Surrogate-model predictions for real and hypothetical materials (not simulated directly):

When rhombohedral SrPbS2 [R-3m] is calculated with ML-r²SCAN+rVV10, without spin-orbit coupling, over all directions, the average electron effective mass is 0.32 m_e.
We ran ML-r²SCAN on monoclinic SrCuIrO6 [C2] and found that its average electron effective mass is 7.1 m_e.
When the (100) facet of monoclinic LiBr·2H2O [P2_1/c] is calculated with ML-r²SCAN+rVV10, the surface formation energy is 0.25 J m-2.
When the ScAs/GaN(0001) interface is calculated with ML-r²SCAN with HSE06 band edges (remark: this method failed a lab check), the E_c − E_F at the interface is 1.01 eV.
When Mg4NbAl8Ru3 [Pbam] is calculated with ML-r²SCAN, the estimated energy gap is 0.00 eV.
When a neutral vacant S site in cubic Ni2CoS4 [Fd-3m] (under sulfur-rich conditions) is calculated with ML-r²SCAN, the defect formation energy is 1.97 eV.
When glassy Ge13S7Se61Te19 is calculated with ML-r²SCAN (remark: a learned potential made the glass), the zero-frequency dielectric constant is 12.0.
We ran ML-r²SCAN on trigonal BaBPO5 (barium borophosphate) [P3_221] and found that its total (electronic + ionic) dielectric constant is 7.9.
When the (110) facet of cubic FeNi4Cd [F-43m] is calculated with ML-r²SCAN, the surface formation energy is 1.89 J m-2.
We ran ML-r²SCAN+rVV10 on amorphous S34Ge32Te34 (remark: a learned potential made the glass) and found that its formation energy is -0.10 eV atom⁻¹.
We ran ML-r²SCAN+rVV10 with HSE06 band edges on the interface between TiAl(101) and MoO3(100) and found that its E_c − E_F at the interface is 0.31 eV.
We ran ML-HSE06 + SOC on the interface of Al0.125Ga0.875As0.625P0.375 with Ge on a (110) ZnS substrate (remark: this method failed a lab check) and found that its band offset CBM(Ge) − CBM(Al0.125Ga0.875As0.625P0.375) is -0.29 eV.
When Zr5Si3 on Ga2AsP(001) is calculated with ML-r²SCAN with HSE06 band edges (remark: this method failed a lab check), the E_c − E_F at the interface is 0.96 eV.
We ran ML-r²SCAN+rVV10 on triclinic C4H4O2 [P-1] and found that its average electron effective mass is 3.8 m_e.
When glassy Ti0.4Te0.36Zr0.14Ta0.1O2.05 is calculated with ML-r²SCAN+rVV10 (remark: a learned potential made the glass), the formation energy is -2.54 eV atom⁻¹.
When SrMg2N2(10-11) with a Li(110) overlayer is calculated with ML-r²SCAN+rVV10 (remark: this method failed a lab check), the work of separation per unit area is 0.81 J m-2.